Rough figures, taken from calculations and perturbed at random

- Si-I, Se_Si-O_i pair: approximate HSE06 position of the +2/+1 level above the VBM 0.3 eV
- C (space group Fd-3m), B on C's site next to interstitial C: approximate HSE06 transition level above valence band (0/-1) 2.86 eV
- monoclinic HfO2, 1NN complex of an empty O lattice site with the O vacancy: approximate HSE06 -1/-2 charge-state transition energy above the VBM 5.53 eV
- beta-Ga2O3, Zr-on-Ga substitution immediately neighbouring S on the O sublattice: approximate HSE06 (remark: S_O–Zr_Ga(+5) may not be converged; the host may rearrange around S_O–Zr_Ga(+5)) E(+5/+3) − E_VBM 0.89 eV
- HfZrO4 (space group Pc), Ti on Hf's site, an ordered alloy: approximate HSE06 (remark: the host may rearrange around Ti_Hf(+2)) +2/+1 charge-state transition energy above the VBM 0.52 eV
- h-BN, complex of carbon replacing a nitrogen atom and substitutional oxygen on the nitrogen sublattice: approximate HSE06 transition level for +1/0 relative to the VBM 1.49 eV
- 4H-SiC, N at a site normally held by C paired with a single N atom replacing C at nearest-neighbour distance: approximate HSE06 (remark: N_C–N_C(+1) may not be converged) +1/0 charge-state transition energy above the VBM 2.97 eV
- α-Al2O3, complex of a C_Al substitution and a fluorine atom occupying an oxygen site: approximate HSE06 (remark: C_Al–F_O can rearrange into a lower defect) ε(+2/+1) referenced to the valence band edge 4.55 eV
- rhombohedral LaAlO3 (space group R-3c), Ca on La's site next to a vacancy of Al: approximate HSE06 (remark: the host may rearrange around Ca_La–v_Al(+1); a lower state of Ca_La–v_Al(+1) may be missing; the host may rearrange around Ca_La–v_Al(0)) transition level above valence band (+1/0) 0.69 eV